Surrogate-model predictions

Fdd2 Y$_{3}$Ge$_{5}$(001) with a P$\bar{3}$m1 Sc$_{2}$C(0001) overlayer was studied in estimated r²SCAN+rVV10, where its ideal work of separation equals 2.74 J/m2.